A fitted model's guesses for real and hypothetical materials:

With ML-r²SCAN+rVV10, we obtain for SiO2/Ga2O3-doped SnO2 glass (21.3 mol% SiO2 and 1.5 mol% Ga2O3) (remark: a learned potential made the glass) an E-modulus of 106 GPa.
With ML-r²SCAN+rVV10, we obtain for the YHBr2 homobilayer (remark: this method failed a lab check) a separation energy per unit area of 0.19 J/m².
Calculations on amorphous Si68Zr32 oxynitride with 72% N with ML-r²SCAN with HSE06's shift (remark: a learned potential made the glass; this method failed a lab check) yield an estimated Tauc band gap of 3.5 eV.
With ML-r²SCAN, we obtain for the (10-10) surface of hexagonal KPb4As3O12 (space group P63) (from the bulk band edges) an IP of 6.3 eV.
With ML-r²SCAN+rVV10, we obtain for a neutral vacancy on the Se sublattice in orthorhombic Tl3ScSe6 (space group Pbca) (Se-rich) a formation energy E_f of 0.5 eV.
Calculations on Te at the Br position in triclinic calcium bromide (CaBr2) (space group P1) with ML-HSE06 (remark: further charges may be stable) yield a transition level ε(−/0) measured from the VBM of 2.5 eV.
With ML-r²SCAN, we obtain for orthorhombic Cu2Ir2Ca3Si4 (space group Immm) an E_f of -0.7 eV per atom.
Calculations on the cubic LaAlO3 (110)/orthorhombic Bi2GeO5 (100) heterointerface with ML-r²SCAN+rVV10 with HSE06 band edges yield a valence-band edge of LaAlO3 above that of Bi2GeO5 of 0.1 eV.
Calculations on hexagonal GaSr3N3 (space group P63/m) with ML-QSGW yield an estimated energy gap of 2.2 eV.
Calculations on amorphous Si49Y33Sr18 oxynitride with 32% N with an ML model of a learned potential yield a mass density of 4.0 g cm⁻³.
With ML-r²SCAN, we obtain for AgTaS3 (space group P31) an electronic part of the relative permittivity (εel) of 10.
With ML-r²SCAN+rVV10, we obtain for hexagonal NbSe2 (0001) grown on cubic Si (100), lattice match 4 (remark: this method failed a lab check) a work of separation per unit area of 1.1 J/m².
Calculations on Cu (111) in contact with SnO2 (110) (rutile structure) with ML-r²SCAN+rVV10 (remark: this method failed a lab check) yield an interface separation energy of 1.6 J/m².
With ML-r²SCAN+rVV10, we obtain for rhombohedral TaK3Te3S (space group R3m) (temperature: 300) an average lattice thermal conductivity κL at 300 K without isotope scattering (Boltzmann transport equation, r2SCAN) of 0.3 W/mK.
Calculations on monoclinic Bi2AuRhBa (space group P21/m) with ML-r²SCAN+rVV10 yield an estimated energy gap of 0.0 eV.
Calculations on the (0001) surface of trigonal Ti4Ca6As3O3 (space group P-3m1) with ML-r²SCAN yield a vacuum work function of 3.3 eV.
Calculations on the SiO2 (100) (P41212)/rhombohedral MgAl2Se4 (0001) heterointerface with ML-r²SCAN+rVV10 with HSE06 band edges yield a valence-band edge of SiO2 above that of MgAl2Se4 of -3.2 eV.
With ML-r²SCAN, we obtain for ErS on Si (100), with interfacial H an interfacial energy per unit area (γ_int) of 0.6 J/m².
Calculations on Cs5As2Br12 (space group R-3m) with ML-r²SCAN+rVV10 yield a compression modulus of 16 GPa.
Calculations on the (001) surface of orthorhombic RhLi2F5 (space group Cmcm) (from the bulk band edges) with ML-r²SCAN yield an IP of 6.7 eV.
With ML-r²SCAN, we obtain for hexagonal Cu3YO6 (space group P6/mmm) an ε(0) of 17.
Calculations on cubic Y3RbF10 (space group Fm-3m) with ML-r²SCAN yield an ε(0) of 9.
Calculations on SiO2-Ta2O5-B2O3 glass (13.1 mol% Ta2O5 and 11.9 mol% B2O3, balance SiO2) with ML-r²SCAN+rVV10 (remark: a learned potential made the glass) yield a formation energy per atom of -2.9 eV per atom.
With ML-HSE06, we obtain for cubic BeHg3Se4 (space group P-43m) an electronic part of the relative permittivity (εel) of 9.